Rough figures, taken from calculations and perturbed at random

approximate HSE06 gives B migration by the interstitial mechanism in CaF2 (Fm-3m) (fluorite-type, charge -1, unpaired electrons: 2) a migration barrier in all three dimensions of 1.87 eV.
approximate HSE06 predicts that Mo on In's site next to interstitial F in bixbyite In2O3 (Ia-3) (remark: Mo_In–F_i(+2) is lower with its parts further apart; F_i can rearrange into a lower defect) has a complex binding energy (> 0 is attractive) for E$_F$ = E$_v$ + E$_g$/2 of 1.29 eV.
approximate HSE06 predicts that N on O's site next to O on N's site in Si2N2O (Cmc21) has a (2-/0) level relative to the valence band maximum of 5.15 eV.
approximate HSE06 predicts that Al on Zr's site next to N on O's site in monoclinic ZrO2 (P21/c) has a (2+/3+) level relative to the valence band maximum of 2.1 eV.
approximate r2SCAN predicts that migration of the $\mathrm{N_{C}}$–$\mathrm{V_{C}}$ pair in diamond-cubic carbon (Fd-3m) (q = -1, unpaired electrons: 2) (remark: If the spin changes on the way, to 0 unpaired electrons, the barrier in r2SCAN could be as low as 5.76 eV; If the spin changes on the way, to 0 unpaired electrons, the barrier in HSE06 could be as low as 6.05 eV, or lower if opposite spins part) has a migration barrier in all three dimensions of 6.16 eV.
approximate HSE06 predicts that a Cr–In defect pair ($\mathrm{Cr_{i}}$–$\mathrm{In_{Si}}$) in diamond cubic elemental silicon (Fd-3m) has a complex binding energy (> 0 is attractive) for neutral defects of 1.07 eV.
approximate r2SCAN predicts that diffusion of interstitial Br in θ-aluminum(III) oxide (C2/m) (q = -1) (remark: In r2SCAN a form with the displaced host atom further from the guest, or the host further rearranged, lies up to 0.5 eV below the lowest compact form) has a migration barrier height along [0 1 0] of 1.08 eV.
approximate r2SCAN predicts that diffusion of interstitial Ge in zinc-blende aluminium arsenide (F-43m) (q = +2) has a migration barrier in all three dimensions of 1.84 eV.
approximate HSE06 predicts that F migration by the vacancy mechanism in HfSiO4 (I41/amd) (zircon-type, on O's site, paired with a vacancy of O, charge +1) has a migration barrier in all three dimensions of 4.37 eV.
approximate HSE06 predicts that Ga on Zn's site next to a vacancy of In in InGaZnO4 (P2/m) (an ordered alloy) (remark: Ga_Zn–v_In can rearrange into a lower defect) has a (2-/1-) level's depth below the conduction band minimum of 1.75 eV.
approximate HSE06 predicts that Ga on Sn's site next to a vacancy of O in α-SnO (P4/nmm) has a complex binding energy (> 0 is attractive) for n-type limit, E$_F$ = E$_c$ of 0.21 eV.
approximate HSE06 gives Sc on Hf's site next to Ti on Hf's site in monoclinic HfO2 (P21/c) (remark: the host may rearrange around Sc_Hf–Ti_Hf(+1)) a (0/1+) level's depth below the conduction band minimum of 5.24 eV.
approximate r2SCAN predicts that Ru migration by the interstitial mechanism in BeO (P63mc) (wurtzite, charge +2) has a migration barrier in all three dimensions of 3.6 eV.
approximate HSE06 predicts that a S–F defect pair ($\mathrm{S_{O}}$–$\mathrm{F_{O}}$) in quartz (silicon(IV) oxide) (P3$_2$21) (remark: the host may rearrange around F_O–S_O(+2)) has a complex binding energy (> 0 is attractive) for $\mathrm{F_{O}}^{1+}$ + $\mathrm{S_{O}}^{1+}$ -> ($\mathrm{F_{O}}$-$\mathrm{S_{O}}$)$^{2+}$ of -0.84 eV.
approximate HSE06 predicts that a N–F defect pair ($\mathrm{N_{O}}$–$\mathrm{F_{O}}$) in cubic scandium sesquioxide (Ia-3) has a (2-/1-) level relative to the valence band maximum of 6.18 eV.
approximate HSE06 predicts that a vanadium atom occupying a Si lattice site in 3C-carborundum (F-43m) has a (1-/0) level relative to the valence band maximum of 1.52 eV.
approximate HSE06 predicts that a Sn–Sn defect pair ($\mathrm{Sn_{Zn}}$–$\mathrm{Sn_{Zn}}$) in wurtzite zinc monoxide (remark: Sn_Zn–Sn_Zn(+4) may not be converged) has a complex binding energy (> 0 is attractive) for $\mathrm{Sn_{Zn}}^{2+}$ + $\mathrm{Sn_{Zn}}^{2+}$ -> ($\mathrm{Sn_{Zn}}$-$\mathrm{Sn_{Zn}}$)$^{4+}$ of -1.54 eV.
approximate HSE06 predicts that B on Mg's site in MgO (Fm-3m) (remark: some electrons of B_Mg(-2) may be the host's own) has a (2-/1-) level relative to the valence band maximum of 6.43 eV.
approximate HSE06 predicts that a vacancy of Te next to interstitial H in zinc-blende CdTe (F-43m) has a (1-/1+) level's depth below the conduction band minimum of -0.45 eV.
approximate HSE06 predicts that a Ta–Sc defect pair ($\mathrm{Ta_{Hf}}$–$\mathrm{Sc_{Hf}}$) in ordered Hf$_{0.5}$Zr$_{0.5}$O$_2$ (Pc) (atomically ordered alloy) (remark: some electrons of Sc_Hf–Ta_Hf(-4) may be the host's own; some electrons of Sc_Hf–Ta_Hf(-5) may be the host's own) has a (5-/4-) level relative to the valence band maximum of 5.98 eV.
approximate HSE06 gives a F–C defect pair ($\mathrm{F_{i}}$–$\mathrm{C_{Si}}$) in zinc-blende Si$_{0.5}$Ge$_{0.5}$ (F-43m) (atomically ordered alloy) (remark: C_Si–F_i(+1) can rearrange into a lower defect; C_Si(0) can rearrange into a lower defect; F_i(+1) can rearrange into a lower defect; F_i can rearrange into a lower defect) a complex binding energy (> 0 is attractive) for $\mathrm{C_{Si}}^{0}$ + $\mathrm{F_{i}}^{1+}$ -> ($\mathrm{C_{Si}}$-$\mathrm{F_{i}}$)$^{1+}$ of 0.5 eV.
approximate HSE06 predicts that a P–Al defect pair ($\mathrm{P_{Te}}$–$\mathrm{Al_{Zn}}$) in cubic zinc telluride has a complex binding energy (> 0 is attractive) for $\mathrm{Al_{Zn}}^{1+}$ + $\mathrm{P_{Te}}^{1-}$ -> ($\mathrm{Al_{Zn}}$-$\mathrm{P_{Te}}$)$^{0}$ of 1.12 eV.
approximate HSE06 gives a P–P defect pair ($\mathrm{P_{Ge}}$–$\mathrm{P_{Ge}}$) in diamond-cubic germanium (Fd-3m) a (0/1+) level relative to the valence band maximum of 0.58 eV.
approximate HSE06 predicts that Al on Ga's site next to interstitial Li in β-Ga2O3 (C2/m) has a complex binding energy (> 0 is attractive) for neutral defects of -0.15 eV.